Surrogate-model predictions

surrogate hybrid DFT (HSE06) predicts that the bromine–carbon complex (Br_Si–Cᵢ) in Si has a complex binding energy (Fermi energy at the conduction band edge, positive means attraction) of 2.1 eV.